# Estimates from a network trained on simulations for real and hypothetical materials (not first-principles results)

When a monoclinic ZrVO₄(111̄) slab in P2/c is calculated with ML-DFT (r2SCAN), the surface energy γ is 1.0 J/m2.
When Ir migration by the vacancy mechanism in Ti3VIr in Pm-3m (path: the easiest) is calculated with ML-r2SCAN on a learned potential's paths, the Em is 3.4 eV.